# Surrogate-model predictions for real and hypothetical materials (not first-principles results)

crystal & space group & system & method & result \\
\hline
CGaAl & I41md & (110) surface & ML-RPBE & E$_{ad}$ of H using RPBE -0.53 eV \\
Zr2Ti3Sn5O15 & Pmm2 & (120) surface & ML-RPBE & energy of adsorption of OOH (GGA-RPBE) 3.55 eV \\
(100)-oriented Zr$_{3}$Si surface & Pm$\bar{3}$n & - & ML-RPBE & E$_{ad}$ of H using RPBE -0.96 eV \\
(001)-oriented Y$_{5}$GeSe$_{4}$ surface & Immm & - & ML-RPBE & E$_{ad}$ of O using RPBE -1.05 eV \\
(210)-oriented AsPO$_{5}$ surface & P4$_{1}$2$_{1}$2 & - & an ML model of the study of adsorption in HSE06+D4 (starting from r2SCAN's structures) & HCOO adsorption energy (HSE06+D4) -0.83 eV \\
(101)-oriented Mn$_{2}$WV$_{3}$ surface & P4/mmm & - & ML-RPBE & energy of adsorption of CH$_{3}$ (GGA-RPBE) 0.05 eV \\
(001)-oriented CdCoGe surface & P4/nmm & - & ML-RPBE & energy of adsorption of CH$_{3}$ (GGA-RPBE) 1.04 eV \\
(111)-oriented TiAs$_{2}$ surface & Pnnm & - & an ML model of the study of adsorption in HSE06 (starting from r2SCAN's structures) & O adsorption energy (HSE06) -0.58 eV \\
(101)-oriented Ni$_{8}$O$_{7}$ surface & P$\bar{4}$2$_{1}$m & - & ML-r2SCAN & H adsorption energy (r2SCAN) -0.70 eV \\
(01$\bar{1}$2)-oriented MoTi$_{3}$Sc$_{4}$N$_{8}$ surface & R$\bar{3}$m & - & ML-RPBE & E$_{ad}$ of N using RPBE -0.07 eV \\
Tb4Fe3B6 & P-421m & (110) surface & an ML model of the study of adsorption in HSE06 (starting from r2SCAN's structures) & adsorption energy E$_{ads}$ of OH calculated with the HSE06 hybrid functional -2.29 eV \\
(114)-oriented Al$_{4}$ZnNi$_{2}$Hf surface & I4/mmm & - & an ML model of the study of adsorption in HSE06 (starting from r2SCAN's structures) & adsorption energy E$_{ads}$ of CH$_{3}$ calculated with the HSE06 hybrid functional 0.18 eV \\
(010)-oriented IrV$_{5}$ surface & Cmmm & - & ML-RPBE & E$_{ad}$ of H using RPBE -0.90 eV \\
(01$\bar{1}$8)-oriented Zn$_{9}$Zr$_{2}$Ca surface & R$\bar{3}$m & - & an ML model of the study of adsorption in HSE06+D4 (starting from r2SCAN's structures) & OH adsorption energy (HSE06+D4) -1.95 eV \\
(107)-oriented GaCuMg$_{6}$ surface & I4/mmm & - & ML-r2SCAN & ΔE_OOH* (r2SCAN) 2.17 eV \\
(010)-oriented AgNbSb surface & Cmcm & - & ML-r2SCAN & ΔE_CO* (r2SCAN) -0.66 eV \\
(311)-oriented V$_{2}$Fe$_{2}$O$_{7}$ surface & Fd$\bar{3}$m & - & ML-RPBE & E$_{ad}$ of O using RPBE 1.38 eV \\
(010)-oriented GaPd$_{5}$Mn$_{2}$ surface & Pbam & - & ML-RPBE & energy of adsorption of CO (GGA-RPBE) -1.01 eV \\
LaPdSnGe & Cmcm & (130) surface & ML-BEEF-vdW, on RPBE's structures & BEEF-vdW hydrogen adsorption energy E$_{ads}$ 0.00 eV \\
Y4AlCu5Si2S4 & C222 & (021) surface & ML-r2SCAN & H adsorption energy (r2SCAN) -0.50 eV \\
(102)-oriented InZn$_{2}$Mg$_{3}$ surface & P4/mmm & - & an ML model of the study of adsorption in HSE06 (starting from r2SCAN's structures) & H adsorption energy (HSE06) -0.05 eV \\
Ca2ThN2 & R-3m & (0001) surface & ML-r2SCAN & ΔE_CH$_{3}$* (r2SCAN) -0.18 eV \\
(010)-oriented Sc$_{5}$As$_{2}$ surface & Cmcm & - & ML-BEEF-vdW, on RPBE's structures & BEEF-vdW hydrogen adsorption energy E$_{ads}$ -0.89 eV \\
(01$\bar{1}$6)-oriented InCdPS surface & P3m1 & - & an ML model of the study of adsorption in HSE06+D4 (starting from r2SCAN's structures) & CO adsorption energy (HSE06+D4) -0.33 eV \\